La5ScAg2Te10 [Cm]
functional: ML-r2SCAN meta-GGA
electronic part of the relative permittivity (εel): 10.5